Estimated by a model fitted to DFT

tetragonal Zr₉S₂(001)/tetragonal MoSi₂(001) junction by ML-predicted r2SCAN+rVV10 => work of separation 4.12 J/m²
cubic Ir(111)/cubic CdTe(110) junction by ML-predicted r2SCAN+rVV10 (remark: this method failed a lab check: work of separation) => work of separation 1.51 J/m²
rhombohedral CsGeI₃(11-20)/tetragonal PbTiO₃(100) junction by ML-predicted r2SCAN+rVV10 => work of separation 0.26 J/m²
cubic PrMg₂(110)/tetragonal Cu₂HgSiTe₄(110) junction by ML-predicted r2SCAN+rVV10 (remark: this method failed a lab check: work of separation) => work of separation 2.18 J/m²
Ga(010) on RuB₂(110) by ML-predicted r2SCAN+rVV10 (remark: this method has passed no lab check, and failed one on pairs that react) => work of separation 2.44 J/m²
orthorhombic La₂TiO₅(100)/cubic CaF₂(110) junction by ML-predicted r2SCAN+rVV10 => work of separation 1.3 J/m²
cubic YMg(110)/monoclinic Y₂MoO₆(110) junction by ML-predicted r2SCAN+rVV10 (remark: this method failed a lab check: work of separation) => work of separation 2.58 J/m²
I4/mmm WSi2(110) on P4/nmm LaOF(100) by ML-predicted r2SCAN+rVV10 (remark: this method failed a lab check: work of separation) => work of separation 1.22 J/m²
hexagonal Tm(10-11)/rhombohedral Ni₃C(01-12) junction by ML-predicted r2SCAN+rVV10 => work of separation 4.27 J/m²
Pm-3m BaNbO3(100) on Im-3m Ta(110) by ML-predicted r2SCAN+rVV10 => work of separation 3.04 J/m²
cubic AuZn(100)/tetragonal Si₃Ge(210) [diamond structure (310)] junction by ML-predicted r2SCAN+rVV10 (remark: this method failed a lab check: work of separation) => work of separation 2.14 J/m²
cubic PdGa(100)/cubic BaTe(100) junction by ML-predicted r2SCAN+rVV10 (remark: this method failed a lab check: work of separation) => work of separation 1.14 J/m²